Machine-learning estimates, not calculations

| compound | space group | system | functional | remark | result |
|---|---|---|---|---|---|
| ZB indium phosphide | - | P–F defect pair (P$_{In}$–F$_{i}$) | ML-estimated HSE06 | shallow levels aren't counted | (+/-) transition level below the conduction band 0.11 eV |
| diamond-cubic germanium | - | Sn–Zn defect pair (Sn$_{Ge}$–Zn$_{Ge}$) | estimated HSE06 | shallow levels aren't counted | (-/2-) double acceptor level below the conduction band 0.57 eV |
| wurtzite beryllium oxide | P6$_{3}$mc | Mg–Y defect pair (Mg$_{Be}$–Y$_{Be}$) | ML-estimated HSE06 | shallow levels aren't counted | (-/3-) transition level below the conduction band 0.46 eV |
| wurtzite gallium nitride | P6$_{3}$mc | Mo–Mn defect pair (Mo$_{Ga}$–Mn$_{i}$) | ML-HSE06 | shallow levels aren't counted | (2+/+) double donor level below the conduction band 1.51 eV |